Estimates, from a fitted model

Columns: ML-estimated formation enthalpy [eV/atom]; ML-estimated coefficient of thermal conductivity [W m⁻¹ K⁻¹]; ML-estimated bulk modulus B [GPa]; ML-estimated Debye temperature Θ_D [K]
SiAg₅ | 0.04 54 101 229
CuGe₆ | 0.05 22.6 74 313
Sb₂Ag | 0.01 16.6 60 178
LaAl₁.₀₈Ni₃.₉₂ | -0.49 21.1 126 371
Br₄N₇ | 0.48 2.25 8.1 140
CaCsI₃ | -1.87 0.57 13.1 118
Fe₃Ta₂Si | -0.37 8.2 248 414
Eu₁₄Si₁₉ | -0.67 2.41 61 293
Ge5Te3Se2 | -0.22 0.89 40.4 201
Al₂Yb₃Cs₃F₁₈ | -3.88 1.60 39.9 274
K4Pb9 | -0.24 10.7 21.3 114
RhLiO₃ [C2/c] | -1.22 4.46 125 498
AuPt₄ | 0.05 47.8 260 223
Gd₂Ta₂TeWO₁₃ | -2.82 1.43 112 341
ZnScKF₆ | -3.50 2.14 50.1 369
I2O7 | -0.14 5.6 28.2 275
FeBrO | -1.25 6.9 32.6 234
FeV₂Al | -0.27 21.8 159 520
Gd₂Te₅O₁₃ | -1.87 1.27 61 286
Ga₆Re | -0.14 9.1 86 283
Na₄H₃₀S₂O₂₃ | -1.26 1.22 23.4 386
B₃Rh | -0.20 30.6 250 685
Ge0.81Sn0.19O2 | -1.96 23.2 226 660
SbSe | -0.23 1.03 39.8 191
IClO | -0.29 1.23 15.1 152
Al₈Zr₄Gd | -0.59 17.3 105 445
IrMg₂ | -0.36 54 92 312
SbI₅ | -0.17 0.486 8.9 98.6
PdCs₂Br₄ | -1.44 0.79 10.6 110
LiDySiH2O5 | -2.68 1.79 84 474
Co₄AlBa | -0.08 10.0 87 261
Cu₂SiO₄ | -1.79 5.4 96 479